Machine-learning estimates for known or invented materials.

triclinic C₁₀H₁₇NO (P1̄) by ML-r2SCAN => formation energy -0.19 eV per atom
amorphous B₂O₃-P₂O₅-SrO (molar ratio 57.9:17.5:24.6) by ML-r2SCAN+rVV10 (remark: a learned potential made the glass) => formation energy -2.63 eV/atom
cubic intermetallic BeAu₇ (Fm3̄m) by ML-r2SCAN => plasma frequency 7.29 eV
orthorhombic SrCdB₂O₅ (Pbcm), B monovacancy by ML-r2SCAN with HSE06 band edges (remark: further charges may be stable) => transition level above valence band (+1/0) 1.77 eV
monoclinic aluminium orthophosphate (P2/c), interstitial H atom by an ML model of the study of a defect (r2SCAN, against HSE06's band edges) (remark: further charges may be stable) => defect's formation energy in mid-gap, under the growth that favours it 1.91 eV
Th3TiO8 (I-42m), Ti on Th's site by ML-HSE06 (remark: further charges may be stable) => transition level above valence band (0/-1) 4.03 eV
orthorhombic BaCu₂Se₂(100)/cubic BeSe(100) stack by ML-r2SCAN+rVV10 with HSE06 band edges => valence offset (film less substrate) 0.79 eV
(0 0 1)-oriented monoclinic AsBaS₃ surface (P2₁/c) by ML-r2SCAN+rVV10 => ionization potential 5.47 eV
NbS₂I₂ in bilayer form by ML-r2SCAN+rVV10 (remark: this method failed a lab check) => work of separation 0.225 J/m²
amorphous Ge₆₈Se₂₀Sb₅Si₄Te₃ by an ML model of a learned potential => density 4.81 g/cm³
BiMgPtO6 (P42nm) by ML-r2SCAN => plasma frequency 0.66 eV
monolayer SnS contacted by Ti(0001) by ML-r2SCAN+rVV10 with HSE06 band edges (remark: this method failed a lab check) => electron barrier 1.06 eV
(1 0 2)-oriented tetragonal La₆Zr₂In₂Si₂N₇ surface (P4/nmm) by ML-PBEsol => work function 2.69 eV
ScAl₃ contact on Ga₂AsSb(001) by ML-r2SCAN with HSE06 band edges (remark: this method failed a lab check) => electron barrier -0.04 eV
amorphous SiO2/HfO2 with an oxide layer of 50% Al and 50% Zr by ML-r2SCAN (remark: a learned potential made the glass; this method failed a lab check; the HfO2 is largely crystalline) => threshold shift 0.038 V
cubic lanthanum bismuth oxide (La₃Bi₅O₁₂) (I4̄3m), (1 0 0)-oriented surface by ML-r2SCAN => ionization potential 4.66 eV